formula, theory, unrelaxed W_sep [J/m²]
monolayer SnO on HfSiS, ML-r2SCAN+rVV10, 0.25
1L-GeS on a Rh (111) electrode, ML-r2SCAN+rVV10, 2.50
1L-SnO on a NbS2 electrode, ML-r2SCAN+rVV10, 0.30
1L-SnSe2 on a ZrC (100) electrode, ML-r2SCAN+rVV10, 0.89